Compound	Theory	Remark	VBO (first layer − the second layer) [eV]
interface of AlAs0.75Sb0.25 with Al0.5Ga0.5As0.75Sb0.25 on a (001) MgSe substrate	ML-HSE06 + spin-orbit coupling	this method failed a lab check	-0.2
interface of In0.5625Ga0.4375P with GaP on a (001) GaAs substrate	ML-HSE06 + spin-orbit coupling	this method failed a lab check	-0.2
interface of Si0.09375Ge0.90625 with Al0.0625Ga0.9375As on a (110) AlAs0.375P0.625 substrate	ML-HSE06 + spin-orbit coupling	this method failed a lab check	0.6
interface of Zn0.5625Cd0.4375Se with CdSe on a (001) InAs0.625P0.375 substrate	ML-HSE06 + spin-orbit coupling	this method failed a lab check	0.1
interface of InAs0.9375P0.0625 with InAs0.5P0.5 on a (001) InP substrate	ML-HSE06 + spin-orbit coupling	this method failed a lab check	0.2
interface of Si with In0.3125Al0.6875As0.1875P0.8125 on a (001) GaAs substrate	ML-HSE06 + spin-orbit coupling	this method failed a lab check	0.5
In0.375Ga0.625As0.375P0.625/In0.75Ga0.25As0.625P0.375 on GaAs(110)	ML-HSE06 + spin-orbit coupling	this method failed a lab check	-0.3
interface of In0.75Al0.1875Ga0.0625As with InAs on a (001) InAs substrate	ML-HSE06 + spin-orbit coupling	this method failed a lab check	0.0
interface of ZnS0.5625Te0.4375 with GaAs0.9375P0.0625 on a (110) GaAs substrate	ML-HSE06 + spin-orbit coupling	this method failed a lab check	-0.5
interface of Al0.625Ga0.375As with In0.25Al0.75As0.875P0.125 on a (001) AlAs substrate	ML-HSE06 + spin-orbit coupling	this method failed a lab check	0.0
interface of InAs0.875Sb0.125 with ZnSe0.375Te0.625 on a (001) Zn0.25Cd0.75Se substrate	ML-HSE06 + spin-orbit coupling	this method failed a lab check	0.5
interface of In0.125Ga0.875As0.125Sb0.875 with Al0.6875Ga0.3125As0.5Sb0.5 on a (001) InP substrate	ML-HSE06 + spin-orbit coupling	this method failed a lab check	0.7
interface of In0.875Al0.125P with AlAs0.5625P0.4375 on a (110) InAs substrate	ML-HSE06 + spin-orbit coupling	this method failed a lab check	0.0
interface of GaSb with Ge on a (110) Si substrate	ML-HSE06 + spin-orbit coupling	this method failed a lab check	0.5
interface of GaP0.4375Sb0.5625 with In0.4375Al0.1875Ga0.375As on a (001) InP substrate	ML-HSE06 + spin-orbit coupling	this method failed a lab check	0.4
In0.1875Ga0.8125Sb/MgSe on GaSb(001)	ML-HSE06 + spin-orbit coupling	this method failed a lab check	2.3
InP0.6875Sb0.3125/In0.125Al0.875As0.25Sb0.75 on InP0.6875Sb0.3125(001)	ML-HSE06 + spin-orbit coupling	this method failed a lab check	0.0
interface of Ge with In0.1875Ga0.8125As on a (001) AlAs0.5Sb0.5 substrate	ML-HSE06 + spin-orbit coupling	this method failed a lab check	0.5
interface of In0.5625Ga0.4375As with In0.25Al0.75As0.3125Sb0.6875 on a (001) InP substrate	ML-HSE06 + spin-orbit coupling	this method failed a lab check	-0.4
interface of In0.4375Ga0.5625Sb with Al0.625Ga0.375Sb on a (001) InAs0.5625Sb0.4375 substrate	ML-HSE06 + spin-orbit coupling	this method failed a lab check	0.2
InAs0.1875P0.8125/Hg0.4375Zn0.25Mg0.3125S0.5Se0.5 on InP(110)	ML-HSE06 + spin-orbit coupling	this method failed a lab check	0.6
Hg0.4375Cd0.5625Te/Zn0.0625Cd0.9375Te on CdTe(001)	ML-HSE06 + spin-orbit coupling	this method failed a lab check	0.2
GaAs/Al0.5Ga0.5As0.375Sb0.625 on InP(110)	ML-HSE06 + spin-orbit coupling	this method failed a lab check	-0.2
Ge0.90625Sn0.09375/Al0.75Ga0.25As0.9375P0.0625 on Si0.75Ge0.25(001)	ML-HSE06 + spin-orbit coupling	this method failed a lab check	1.3
interface of In0.1875Al0.8125As with In0.4375Al0.5625As on a (001) InP substrate	ML-HSE06 + spin-orbit coupling	this method failed a lab check	0.0
AlAs/In0.4375Al0.4375Ga0.125As0.8125Sb0.1875 on InP(001)	ML-HSE06 + spin-orbit coupling	this method failed a lab check	-0.4
interface of In0.25Ga0.75Sb with InSb on a (001) GaSb substrate	ML-HSE06 + spin-orbit coupling	this method failed a lab check	-0.2
interface of In0.4375Al0.1875Ga0.375P with Al0.9375Ga0.0625As on a (001) GaAs0.1875P0.8125 substrate	ML-HSE06 + spin-orbit coupling	this method failed a lab check	-0.1
interface of AlP with MgS on a (001) InP substrate	ML-HSE06 + spin-orbit coupling	this method failed a lab check	1.8
interface of ZnSe0.875Te0.125 with Zn0.625Cd0.375S0.375Se0.625 on a (001) GaP substrate	ML-HSE06 + spin-orbit coupling	this method failed a lab check	0.4
interface of ZnSe with In0.5Al0.4375Ga0.0625As0.4375Sb0.5625 on a (110) Ge substrate	ML-HSE06 + spin-orbit coupling	this method failed a lab check	-1.7
In0.4375Ga0.5625As/InP on Hg0.25Mg0.75Se(001)	ML-HSE06 + spin-orbit coupling	this method failed a lab check	0.5